Machine-learning estimates for possibly hypothetical materials

formula	space group	case	functional	remark	result
Imma BaAg2(011) on Fm-3m Cu(100), fit 2	-	-	ML-r2SCAN+rVV10	this method failed a lab check	ideal work of separation 1.71 J/m2
ordered PtTe₀.₂₅Se₀.₇₅ (010)	#15	-	ML-r2SCAN+D4	-	WF 5.24 eV
Li2CuBr3	Imm2	-	ML-r2SCAN meta-GGA	-	predicted E_gap 2.51 eV
CoSi(100) [P2₁3] deposited on ZrTe(10-11) [P-6m2]	-	-	ML-r2SCAN+rVV10	this method failed a lab check	ideal work of separation 2.84 J/m2
Y2RhNb	P21/m	-	ML-r2SCAN meta-GGA	-	enthalpy of formation -0.35 eV/atom
Na3La7Zr3S15	Cm	(111) surface	ML-r2SCAN meta-GGA	-	E_surf 0.57 J/m2
HfGa₄C₄	#187	-	ML-DFT (PBEsol)	-	B_0 172 GPa
SrS(100) [Fm-3m] covered by AlGaN₂(100) [Pmc2₁] [wurtzite (11-20)]	-	-	ML-r2SCAN+rVV10 with HSE06 band edges	-	band offset VBM(AlGaN₂) − VBM(SrS) -0.14 eV
MnSi/GaN(000-1) Schottky contact	-	-	ML-r2SCAN with HSE06 band edges	this method failed a lab check	electron barrier height 0.07 eV
HfNiPtCu	Pmmm	-	ML-r2SCAN meta-GGA	-	B_0 199 GPa
Ge₂₃.₃Ti₇.₃Sr₄.₂O₆₅.₃ glass	-	-	ML-r2SCAN+rVV10	a learned potential made the glass	ΔE_f -2.22 eV/atom
Li₁₈.₅La₁₈Zn₁₃.₅O₄₉.₉ glass	-	-	ML-r2SCAN with HSE06's shift	a learned potential made the glass; this method failed a lab check	predicted optical band gap (Tauc) 4.18 eV
amorphous Hf65Sc25Al10 oxide	-	-	ML-r2SCAN+rVV10	a learned potential made the glass	mass per unit volume 7.76 g/cm^3
MgBeTe₂	#31	-	ML-r2SCAN+rVV10	-	B_0 48.1 GPa
C₁₂H₁₂Br₄O₂	#15	-	ML-r2SCAN+rVV10	-	predicted E_gap 3.75 eV
arsenic-selenium-sulfur glass (32 at.% As, 47 at.% Se and 21 at.% S)	-	-	ML-r2SCAN meta-GGA	a learned potential made the glass	total dielectric constant (electronic + ionic) 9.7